Estimates, from a fitted model

Columns: ML-estimated stiffness coefficient C33 [GPa]; ML-estimated heat of formation [eV/atom]; ML-estimated Debye temperature [K]; ML-estimated mean atomic volume [Å³/atom]
Al0.63Y0.37N is 260, -1.70, 614, 12.26
Rb3Cl0.05I0.95O5 is 54, -1.31, 209, 19.61
MgC0.9N0.1O3 is 140, -2.20, 661, 9.62
Nd2YB3Pd2C2 is 230, -0.68, 350, 14.66
Al0.79Sc0.21N (aluminum scandium nitride) is 280, -1.71, 803, 10.96
PrTeF is 100, -2.87, 264, 22.8
PtAuF5 is 50, -1.21, 169, 14.41
PrPt3 is 260, -0.81, 242, 17.73
KP3 (potassium phosphide) is 29, -0.31, 234, 26.6
Mn2Ni6Ir3O14 (manganese nickel iridium oxide) is 280, -1.28, 374, 10.42
LuCo2Ni2C (lutetium cobalt nickel carbide) is 290, -0.33, 318, 12.11
Co2YB2C is 280, -0.49, 533, 10.87
LuCo2B2C is 330, -0.49, 423, 10.46
CuWSe2 is 140, -0.39, 196, 19.33
Tl3InSe3 is 50, -0.46, 124, 29.5
SrSm2Rh2O7 (strontium samarium rhodium oxide) (#139) is 260, -2.57, 415, 12.77
CaZnC2O6 is 120, -2.10, 513, 10.60
Ca2Sr(VSe4)2 is 65, -1.34, 208, 25.4
Mo5GeC2 is 410, -0.16, 486, 12.77
Cu0.6Co0.4Sb2O4 is 130, -1.37, 258, 14.92
CSn is 240, 0.49, 465, 15.80
ErBi2ClO3.92Se0.08 is 100, -2.18, 281, 16.51
Si2N is 180, -0.45, 681, 13.87
RbNaSO4 is 71, -2.09, 343, 14.95
Ni2LuCSe2 is 170, -0.65, 257, 15.65
AlAsS4 (#152) is 40, -0.58, 244, 23.9
CuPt2O5 (copper platinum oxide) is 210, -0.65, 306, 11.23